{"formula": "orthorhombic Ga2Br3Cl3", "sg": "C222", "xc": "ML-DFT (r2SCAN)", "vibrational free energy (298 K) [meV/atom]": -43}
{"formula": "orthorhombic SrAgAl2Ge", "sg": "Imm2", "xc": "ML-DFT (r2SCAN)", "daylight through a 10 nm film [%]": 20.7}
{"formula": "tetragonal NdIrSi3", "sg": "P4/nmm", "xc": "ML-DFT (r2SCAN)", "states at Fermi level [per eV per atom]": 0.311}
{"formula": "orthorhombic CuPd2RhO6", "sg": "Cmmm", "xc": "ML-DFT (r2SCAN)", "vibrational free energy (1000 K) [meV/atom]": -200}